Estimated by a model fitted to DFT

According to ML-HSE06, interstitial oxygen diffusion in 4H-silicon carbide in P6₃mc (2+ charge state) has a migration barrier of 3.17 eV.
At the ML-r2SCAN level, vacancy-assisted diffusion of substitutional barium on magnesium sites in magnesium oxide (MgO) (2- charge state) shows a migration barrier of 2.6 eV.
According to surrogate r2SCAN, vacancy-assisted diffusion of substitutional arsenic on oxygen sites in monoclinic zirconia in P2₁/c (1- charge state) has a migration barrier of 2.91 eV.